compound; space group; method; vibrational free energy F_vib at T = 50 K [meV/atom]
monoclinic K2Bi2C2O4F6; #15; ML-r²SCAN; 67
orthorhombic Ru5Ge2; #72; ML-r²SCAN; 32
orthorhombic Pd2Se2S; #59; ML-r2SCAN+rVV10; 33
rhombohedral IrCu3Fe2MnO10; #148; ML-r2SCAN+U; 65
orthorhombic Tm2Ba2O5; #46; ML-r²SCAN; 46
monoclinic La4P2TeS; #10; ML-r2SCAN+rVV10; 27
monoclinic InRbS2; #15; ML-r2SCAN+rVV10; 28
BaZn2Bi2; P-3m1; ML-r2SCAN+rVV10; 15
orthorhombic Mo2ZrO8; -; ML-r²SCAN; 70
Sr2HoHfN6; P1; ML-r²SCAN; 62
triclinic Ag2MgGeTe3S; #1; ML-r2SCAN+rVV10; 24
triclinic ordered Sn0.6Ge0.4; #2; ML-r²SCAN; 24
HfCu4As6O21; P63mc; ML-r²SCAN; 75
Y3Ga5HfO14; P321; ML-r²SCAN; 67
orthorhombic AgFe3Sr6K2O12; #36; ML-r²SCAN; 48
monoclinic Fr8SiIrO8; #12; ML-r²SCAN; 41
AlGa7Fe8N16; I4; ML-r²SCAN; 71
monoclinic CuHf2Si; #11; ML-r²SCAN; 33
tetragonal C2H7N7O; #123; ML-r²SCAN; 204
alpha-Cu2As2O7; -; ML-r²SCAN; 72
cubic YKFr2F6; #225; ML-r²SCAN; 30
tetragonal RuTiBa2O6; #87; ML-r²SCAN; 56
monoclinic Ti3Zn2O8; #12; ML-r²SCAN; 68
rhombohedral SnPbTe2; #160; ML-r2SCAN+rVV10; 12